Formula & Space group & Case & Functional & Energy to exchange two nearby atoms [eV] \\
\hline
HfFGe & Pnma & F and Ge on each other's sites, charge: 0 & ML-r2SCAN & 1.73 \\